Estimates, from a fitted model

For each compound: ML-estimated bulk modulus [GPa]; ML-estimated heat conductivity [W m⁻¹ K⁻¹]; ML-estimated Debye temperature [K]; ML-estimated enthalpy of formation [eV/atom]
Gd2Ti2C3 [C2/m, #12]: 130 11.7 442 -0.71
Se0.08Ge0.92Te [R3m]: 35 1.21 209 -0.21
CsCoSe2: 24 1.57 163 -0.77
EuCuO3: 160 4.91 418 -2.06
HgSe0.81S0.19: 55 0.67 146 -0.22
Pd7Se1.92S0.08: 140 5.2 223 -0.14
Cd2Pt3O8: 160 7.6 307 -0.87
Ni2Ge0.75O0.25: 180 14.0 335 -0.39
Hf6GaSiC4 [P6_3/mmc, #194]: 180 21.2 445 -0.97
BaCS3 [Pnma, #62]: 26 1.09 209 -1.13
CeBrO: 53 2.46 254 -3.29
Ca3Sn2O7: 150 3.68 526 -2.73
Hf2SiSn: 130 21.1 292 -0.69
CeCrPd3 [P6_3/mmc, #194]: 120 5.1 217 -0.56
HgCCl3: 11 0.72 129 -0.42
TaSb1.7As0.3: 120 7.7 324 -0.29
TaN0.882Au0.098: 320 18.3 395 -1.04
NdMnAsO0.88F0.12: 75 4.08 285 -2.06
MoPb2: 76 7.8 166 0.21
Na0.4Al0.98Si1.6Ga0.014: 69 7.2 448 -0.09
Rb6Zr2Se7 [C2/c, #15]: 16 0.83 142 -1.52
Zn0.99Mn0.01O: 140 30.4 422 -1.82
YPt3In [P4mm, #99]: 150 16.8 229 -0.89
MgH2SeO5: 48 2.73 440 -1.51